According to ML-r2SCAN, ZnSc<sub>2</sub>Ge [P2<sub>1</sub>/m] has a formation energy from the elements of -0.66 eV/atom. According to ML-r2SCAN, TaHf<sub>2</sub>GaO<sub>8</sub> [I-42m] has a shear modulus G of 62 GPa. At the ML-r2SCAN+rVV10 with HSE06 band edges level, the cubic ZrMo<sub>2</sub>(111)/rhombohedral aluminum fluoride (0001) interface (remark: this method failed a lab check) shows a Schottky barrier Φ<sub>n</sub> of 2.92 eV. According to ML-r2SCAN+rVV10 with HSE06 band edges, a rhombohedral boron subarsenide (10-11)/tetragonal Ba<sub>2</sub>HfS<sub>4</sub>(001) stack has a valence band lineup (B<sub>6</sub>As measured from Ba<sub>2</sub>HfS<sub>4</sub>) of 0.74 eV. According to ML-r2SCAN with hybrid band edges, amorphous BLaO3 on InGaAs2 (remark: a learned potential made the glass; this method failed a lab check) has a conduction-band offset ΔE<sub>c</sub> (BLaO<sub>3</sub> minus InGaAs<sub>2</sub>) of 3.51 eV. According to ML-r2SCAN, CuFe<sub>4</sub>ZnO<sub>8</sub> [P1] has an average electron effective mass of 4.5 m0. According to ML-r2SCAN+rVV10, cubic strontium sulfide (100)/tetragonal Ca<sub>4</sub>Sb<sub>2</sub>O(001) (remark: this method failed a lab check) has a separation work of 0.71 J/m^2. According to ML-r2SCAN, Co<sub>3</sub>IrSb<sub>4</sub> [P2<sub>1</sub>/m] has an orientation-averaged linear expansion coefficient α(300 K) of 11.0 ppm/°C.